Read every value below as a machine-learned estimate of what the stated method would give, not as a calculation or measurement. Some random noise has been added.

Within the surrogate HSE06 approximation, the pair binding energy (positive if bound) for neutral defects for Se on the N site adjacent to an interstitial Pt atom (Se_{N}–Pt_{i}) in h-boron nitride (P63/mmc, #194) takes the value about 1.8 eV.
Next is the vacancy-Te pair (VTi–TeO) in tetragonal SrTiO$_{3}$ (I4/mcm), where surrogate HSE06 puts the pair binding energy (neutral defects, positive means attraction) at 6.57 eV.
For Au on Si's site next to interstitial Pd in ZrSiO4 (I41/amd), the binding energy Eb (isolated defects minus complex) for neutral defects expected from surrogate HSE06 is about 5.08 eV.
Our surrogate HSE06 estimate of the pairing energy (positive if bound) for neutral pair from neutral constituents for $\mathrm{Ni_{Si}}$-$\mathrm{Ni_{Zr}}$ in zircon (ZrSiO$_4$) is about 1.1 eV.
The surrogate HSE06 functional places the binding energy for neutral pair from neutral constituents (> 0 is attractive) for Cr at an interstitial site paired with substitutional Si in diamond (C) at 0.7 eV.
[surrogate HSE06] The binding energy (positive if they attract) (between neutral defects) for a Co-for-Ga substitution complexed with H at an interstitial site in gallium monoarsenide (GaAs) is about 1.4 eV.
We consider the F–Co complex (F_{As}–Coᵢ) in aluminum arsenide (AlAs), for which the surrogate HSE06 E_b (positive if bound) for neutral pair from neutral constituents is about 1.94 eV.
For the P-N pair (P<sub>O</sub>–N<sub>i</sub>) in monoclinic gallia, surrogate HSE06 gives the binding energy (positive if they attract) (between neutral defects) as about 3.00 eV.
The surrogate HSE06 result for the binding energy (positive if they attract) (between neutral defects) of the H-Si pair (Hᵢ–Si_Hf) in ferroelectric orthorhombic hafnia is 1.94 eV.
The E_bind for neutral pair from neutral constituents (energy cost of separating the pair) obtained with surrogate HSE06 for a Pt–Ta defect pair (Ptᵢ–Ta_Ti) in rutile titanium(IV) oxide is 0.3 eV.
Question: For Pd on Ga's site next to interstitial Ru in zinc-blende GaSb (F-43m), what is the E_b (positive = bound) for neutral defects in surrogate HSE06? Answer: 1.21 eV.
